Rough figures, taken from calculations and perturbed at random.

Q: What is the approximate DFT-HSE06 top of the highest hop in which the guest moves for migration of the Ge$_\text{Ga}$–V$_\text{Ga}$ pair in gallium nitride (GaN) (P6$_3$mc, wurtzite, -2 charge state)? A: 2.60 eV.
If approximate r2SCAN (VASP, relaxed, k points: 4) is used for an amorphous Ti$_{0.50}$(Si,Ge)0.50 contact on Si$_{0.5}$Ge$_{0.5}$ (sample 16) with B next to 3 Ti, 2 Ge and 4 Si atoms at void site 2 of the film, the resulting segregation energy from the bulk is 0.03 eV.
Here the unrelaxed work of separation for ZrC (100)/1L GeSe (remark: the sheet didn't stay whole) is given by approximate r2SCAN+rVV10 as about 0.55 J/m².
At the approximate r2SCAN+rVV10 level, the work of separation for Zr (0001) (P6$_3$/mmc) on top of CoGa$_3$ (111) (P4$_2$/mnm) is 3.34 J/m².
For reference, the approximate DFT-HSE06 binding energy (positive if they attract) (between neutral defects) for the barium-scandium pair (Ba$_\text{Hf}$–Sc$_\text{Hf}$) in monoclinic hafnium oxide (remark: the host may rearrange around Ba_Hf–Sc_Hf(0); the host may rearrange around Ba_Hf(0)) is 0.81 eV.
We consider ScGe (111) (Cmcm) on top of YF$_3$ (010) (Pnma) (remark: this method failed a lab check: work of separation), for which the approximate r2SCAN+rVV10 work of separation is about 0.6 J/m².
When the germanium-oxygen pair (Ge$_\text{Y}$–O$_\text{i}$) in cubic yttrium oxide (Ia$\bar{3}$) (remark: the host may rearrange around Ge_Y–O_i(+3)) is treated with approximate DFT-HSE06, the binding energy (positive if they attract) (Fermi level at the host's own trapped hole's level) is 0.28 eV.
Approximate r2SCAN (VASP, relaxed, k points: 4) predicts the shift of the electron barrier for the B-on-Si defect in atomic layer 4 (site 1, next to 4 Si atoms) of the Si/amorphous Ti$_{0.50}$Si$_{0.50}$ junction, sample 9 to be 0.40 eV.
Within approximate DFT-HSE06, the partition energy (inside Si0.5Ge0.5 less inside Ge) for B in place of Ge or Si at the interface of Si0.5Ge0.5 on Ge(001) (1.55×10¹⁴ per cm²) (remark: the alloy is an ordered stand-in) comes to about 0.10 eV.
For the interface between Os and c-BN (001) (remark: this method failed its lab check), the electron barrier at the approximate r2SCAN with HSE06 band edges level of theory is about 3.50 eV.
